| formula | symmetry | theory | net moment [μB per atom] |
|---|---|---|---|
| Mg2 Ru1 Ti3 | P4/mmm | ML-r2SCAN | 0.000 |